Task: estimate the ML-r²SCAN+rVV10 with HSE06 band edges result for Ti(0001) on BN(0001) (layered boron nitride structure).
Answer: Schottky barrier to the conduction band 2.60 eV

Task: estimate the ML-r²SCAN+rVV10 with HSE06 band edges result for CuPd(110) on ZrSiO4(101) (zircon structure).
Answer: Schottky barrier to the conduction band 3.42 eV

Task: estimate the ML-r²SCAN+rVV10 with HSE06 band edges result for a Sn (100)/KBr (110) stack.
Answer: Schottky barrier to the conduction band 2.52 eV

Q: What does ML-r²SCAN+rVV10 with HSE06 band edges give for Fe(110) on Y2Si2O7(110) (thortveitite structure)?
A: The Schottky barrier to the conduction band is 2.20 eV.

Q: What does ML-r²SCAN+rVV10 with HSE06 band edges give for a TiN (001)/LaScO3 (001) stack?
A: The Schottky barrier to the conduction band is 1.67 eV.

Q: What does ML-r²SCAN+rVV10 with HSE06 band edges give for Ca(111) on Nb2O5(111) (B-type pentoxide structure)?
A: The Schottky barrier to the conduction band is 0.24 eV.

Task: estimate the ML-r²SCAN+rVV10 with HSE06 band edges result for Au(111) on SrMoO4(112) (scheelite structure).
Answer: Schottky barrier to the conduction band 1.89 eV

Q: What does ML-r²SCAN+rVV10 with HSE06 band edges give for a TiAl (101)/CuAlO2 (01−12) stack?
A: The Schottky barrier to the conduction band is 1.68 eV.

Q: What does ML-r²SCAN+rVV10 with HSE06 band edges give for a Zn (0001)/MgAl2O4 (001) stack?
A: The Schottky barrier to the conduction band is 3.15 eV.

Q: What does ML-r²SCAN+rVV10 with HSE06 band edges give for CoAl(110) on ZrO2(210) (polar orthorhombic hafnia structure)?
A: The Schottky barrier to the conduction band is 1.86 eV.

Q: What does ML-r²SCAN+rVV10 with HSE06 band edges give for Mo(110) on CaTiO3(001) (orthorhombic perovskite structure)?
A: The Schottky barrier to the conduction band is 0.04 eV.

Q: What does ML-r²SCAN+rVV10 with HSE06 band edges give for a CuAu (101)/KBr (001) stack?
A: The Schottky barrier to the conduction band is 2.63 eV.

Task: estimate the ML-r²SCAN+rVV10 with HSE06 band edges result for an Ir (001)/KCl (001) stack.
Answer: Schottky barrier to the conduction band 3.19 eV

Task: estimate the ML-r²SCAN+rVV10 with HSE06 band edges result for a Ga (010)/Sr-terminated SrZrO3 (101) stack.
Answer: Schottky barrier to the conduction band 1.42 eV

Q: What does ML-r²SCAN+rVV10 with HSE06 band edges give for an Ir (001)/Li2SiO3 (100) stack?
A: The Schottky barrier to the conduction band is 3.63 eV.

Q: What does ML-r²SCAN+rVV10 with HSE06 band edges give for a Ti (0001)/Li3PO4 (110) stack?
A: The Schottky barrier to the conduction band is 3.23 eV.